Rough figures, taken from calculations and perturbed at random

compound & space group & system & method & remark & result \\
\hline
monoclinic HfO2 & - & 1NN complex of one Ba atom in place of a host Hf atom with Ba at a site normally held by Hf & approximate HSE06 & the host may rearrange around Ba_Hf(0) & binding energy for Ba_Hf(0) + Ba_Hf(0) → Ba_Hf–Ba_Hf(0) 1.95 eV \\
beta-Ga2O3 & C2/m & N_O-V_Ga pair & approximate HSE06 & N_O–v_Ga can rearrange into a lower defect; v_Ga can rearrange into a lower defect & binding energy (positive if they attract) (between neutral defects) 3.13 eV \\